Estimates, from a fitted model

# ML-estimated band gap [eV]; ML-estimated point of fusion [K]; ML-estimated thermal conductivity [W/mK]; ML-estimated formation enthalpy [eV/atom]; ML-estimated dielectric constant
LaSiAsSO | 1.82 1487 2.1 -1.97 17
Rb2SnBr5.65I0.35 | 2.44 785 0.50 -1.41 8
Ta2CdRb2Se11 | 1.57 993 0.62 -0.76 12
Ba0.96Hg0.04TaO2N | 1.90 2013 3.6 -2.58 110
Ba4In6Se13 | 2.34 1280 0.8 -1.31 12
Ag2CdI4 | 3.06 620 0.33 -0.52 6.6
Al0.16In0.84P | 1.78 1320 11 -0.41 12
ZnCu2GeSe2S2 | 1.82 1202 2.3 -0.50 11
Mo2BiEuO9 | 3.06 1365 1.9 -2.28 16
BaZr0.81Fe0.19O3 | 2.84 2320 3.3 -3.40 36
ZnGa0.6In1.4TeSe3 | 1.88 1233 1.6 -0.67 11
Mo4La3ClO16 | 3.67 1500 2.1 -2.68 13
Mg2SnSe4 | 1.77 1243 1.3 -1.01 11
WMoO1.64S2.36 | 1.89 1559 36 -1.33 13
Tl3.97Cs0.03CdI6 | 2.81 640 0.26 -0.67 18
As2Li | 1.11 891 2.3 -0.37 15
S0.1C0.9 | 2.31 1392 45 0.13 5.0
LiCr3TiTe4 | 0.46 1178 1.7 -0.55 14
Li2SrGeSe4 | 2.54 1217 1.5 -1.28 11
CdTi2P2O10 | 3.31 1405 2.5 -2.71 13
MoV2Al6Ba4O21 | 3.25 1648 2.0 -3.11 11
SnP2 | 0.88 930 15 -0.13 23
MnTl6Te4 (space group P6_3mc) | 0.65 805 0.50 -0.34 30
Gd2Ba2O5 | 4.69 2217 1.5 -3.39 22